Within ML-r2SCAN with HSE06 band edges, Eu on La's site in La2Si2O7 (C2/m) (remark: further charges may be stable) is found to have a transition level ε(0/-1) measured from the VBM of 4.0 eV.

CoSc on amorphous HfO2 was studied in ML-r2SCAN meta-GGA (remark: a learned potential made the glass; this method failed a lab check), where its effective work function equals 3.4 eV.

orthorhombic GaMgF5 (P212121) was studied in ML-r2SCAN meta-GGA, where its electron band mass equals 0.6 m₀.

Within ML-r2SCAN with HSE06's shift, glassy aluminum silicon phosphorus oxide (Al0.46Si0.44P0.1O1.82) (remark: a learned potential made the glass; this method failed a lab check) is found to have an estimated Tauc band gap of 6.6 eV.

Within ML-r2SCAN+rVV10, melt-quenched amorphous Al-C (7 at.% C, balance Al, density 2.144 g/cm³) (remark: a learned potential made the glass) is found to have a Young's modulus of 96 GPa.

Within ML-HSE06 hybrid DFT, the tetragonal RhCuCaF6 (210) surface (P42nm) (from the bulk band edges) is found to have an ionization potential (IP) of 6.0 eV.

Within ML-r2SCAN+rVV10, Pb(001) on Ta-ended Ta2N(0001) (ε-Fe2N structure) (remark: this method failed a lab check) is found to have a work of separation of 2.6 J m-2.

Within ML-r2SCAN+rVV10 with HSE06 band edges, α-Al(111) on a cubic Li2AgSb(110) substrate, lattice match 2 (remark: this method failed a lab check) is found to have a barrier height ΦBn of 0.8 eV.

Within ML-r2SCAN meta-GGA, the cubic Mg3Te2S (100) surface (P213) is found to have a surface energy σ of 0.4 J m-2.

Within ML-HSE06+SOC, the HgxMg1−xTe (x = 0.375)/CdxMg1−xTe (x = 0.6875) heterojunction grown on InSb(110) (remark: this method failed a lab check) is found to have a valence-band edge of Hg0.375Mg0.625Te above that of Cd0.6875Mg0.3125Te of 0.0 eV.

Within ML-r2SCAN meta-GGA, trigonal InYTeO6 (P-31c) is found to have an electron band mass of 0.4 m₀.

Within ML-r2SCAN meta-GGA, monoclinic IrBaTeO6 (Pm) (remark: without LO-TO splitting) is found to have a top zone-centre optical mode of 708 cm⁻¹.

Within ML-r2SCAN+rVV10, C15 PrMg2(111) on AlB2-type YbSi2(11-21) (remark: this method failed a lab check) is found to have a work of separation of 2.0 J m-2.

amorphous Si81Mg19 oxide was studied in ML-HSE06 hybrid DFT (remark: a learned potential made the glass), where its estimated E_gap (incl. tail states) equals 5.7 eV.

glassy Sr-Zn-O (cation ratio Sr:Zn = 63:37) was studied in ML-r2SCAN+rVV10 (remark: a learned potential made the glass), where its Young's modulus equals 59 GPa.

Within ML-DFT (PBEsol), MoMn2C2 (Cmcm) is found to have a bulk elastic modulus of 279 GPa.

1L α-In2Se3 (octahedral In down) in contact with As(01-12) was studied in ML-r2SCAN+rVV10, where its work of separation without relaxation equals 0.4 J m-2.

orthorhombic Co5SiNi4 (Pmmm) was studied in ML-r2SCAN meta-GGA, where its shear modulus μ equals 97 GPa.

Within ML-r2SCAN meta-GGA, the K–BeTe(110) interface is found to have an interfacial energy γ of -1.7 J m-2.

Within ML-r2SCAN meta-GGA, the orthorhombic CaN4 (010) surface (Pnma) (from the bulk band edges) is found to have an ionization potential (IP) of 4.3 eV.

Within ML-r2SCAN+rVV10 with HSE06 band edges, tetragonal Ir3Si(001) on a cubic CaTe(100) substrate (remark: this method failed a lab check) is found to have a barrier height ΦBn of 0.7 eV.

orthorhombic CuPbO3 (Pnma) was studied in ML-r2SCAN+U and HSE06, where its electronic dielectric constant equals 6.6.

the InxAl1−xAs (x = 0.9375)/ZnxMg1−xSe (x = 0.25) heterojunction grown on GaSb(001) was studied in ML-HSE06+SOC (remark: this method failed a lab check), where its valence-band edge of In0.9375Al0.0625As above that of Zn0.25Mg0.75Se equals 1.3 eV.

Au2Ru (I4/mmm) was studied in ML-DFT (PBEsol), where its electron-phonon resistivity at 300 K equals 13 uOhm cm.